Estimated by a model fitted to DFT

Crystal  Method  Remark  Interfacial work of separation [J m⁻²]
cubic Si(110)/chalcopyrite AgGaTe2(101)  estimated r2SCAN+rVV10  -  1.4
cubic BP(111)B/hexagonal AlN(11-20)  estimated r2SCAN+rVV10  -  1.5
Pm-3m YbHg(111) on P6322 Ni3N(0001)  estimated r2SCAN+rVV10  -  2.9
orthorhombic Zr3AlN(010)/orthorhombic CoB(001)  estimated r2SCAN+rVV10  -  4.6
rock-salt KF(100)/rhombohedral RbNdS2(10-14)  estimated r2SCAN+rVV10  -  0.4
Cmc21 BaZnF4(010) on R-3m Ca2AsI(10-14)  estimated r2SCAN+rVV10  -  0.7
monoclinic NbSe3(10-1)/AlB2-type YSi2(11-20)  estimated r2SCAN+rVV10  -  0.6
monoclinic Ga2O3(100)/orthorhombic Sr3Sn2O7(100)  estimated r2SCAN+rVV10  -  0.9
hexagonal TaB2(10-12)/tetragonal TiAl3(001)  estimated r2SCAN+rVV10  -  3.8
rhombohedral Bi3Se4(0001)/L12 VRh3(100)  estimated r2SCAN+rVV10  -  2.9
hexagonal CuS(0001)/CaCu5-type YCo5(0001)  estimated r2SCAN+rVV10  -  3.1
chalcopyrite CuBS2(110)/rhombohedral LiCoO2(10-14)  estimated r2SCAN+rVV10  -  0.6
hexagonal LiO(10-10)/rhombohedral LaCuO2(01-12)  estimated r2SCAN+rVV10  -  0.9
D03 Fe3Al(100)/chalcopyrite MgGeAs2(110)  estimated r2SCAN+rVV10  this method failed a lab check: work of separation  2.3
L21 Co2FeAl(110)/hexagonal MoN(11-20)  estimated r2SCAN+rVV10  -  3.3
bcc V(100)/cubic V3Sn(111)  estimated r2SCAN+rVV10  -  4.5
bcc Nb(111)/trigonal SrMg2Sb2(0001)  estimated r2SCAN+rVV10  this method failed a lab check: work of separation  2.5
P21212 Pd7Se4(110) on P63/mmc Cd(10-10)  estimated r2SCAN+rVV10  -  2.1
I4/m Zr5Te4(110) on P4/mbm Hf3Ge2(111)  estimated r2SCAN+rVV10  -  2
bcc Cr(110)/tetragonal PdHg(111)  estimated r2SCAN+rVV10  -  3.3
cubic Laves phase HfMo2(111)/rhombohedral NaScO2(0001)  estimated r2SCAN+rVV10  this method failed a lab check: work of separation  1.6
Au(111) on Pd2Si(0001) (Fe2P structure)  estimated r2SCAN+rVV10  this method has passed no lab check, and failed one on pairs that react  2.3
baddeleyite-structured ZrO2(111) with an Au(111) overlayer  estimated r2SCAN+rVV10  this method failed a lab check: a work of adhesion's change between two substrates  0.7
monoclinic As2Se3(010)/perovskite SrBiO3(010)  estimated r2SCAN+rVV10  -  0.8